At the ML-r2SCAN level, Ca4ZrO [P4/mmm] shows a Poisson's ratio of 0.255.

According to ML-r2SCAN, Zr3PtAu2Al3 [P-62m] has a lowest principal unscreened plasma frequency of 1.87 eV.

According to ML-r²SCAN+U, CaLa4Mo2O12 [C2/m] has a mean-field transition temperature TMF of 16.9 K.

According to ML-r²SCAN with spin–orbit coupling, CdTeP2S8 [P-3] has a spin splitting ΔEVB of 0.00 meV.

At the ML-r2SCAN level, CaRuZnCo2 [I-4m2] shows a universal anisotropy index A^U of 0.88.

At the ML-r2SCAN level, Ca3Ga2SeS5 [R3] shows an energy separation ΔE to the next valence band of 0.174 eV.

At the ML-r2SCAN level, Rb2B2Se7 [C2/c] shows a m*_DOS,h of 3.16 m0.

At the ML-r2SCAN level, Mn2ZnGe [P4/mmm] shows a product of resistivity and electron mean free path along the most favourable axis of 15.6 ×10⁻¹⁶ Ω m².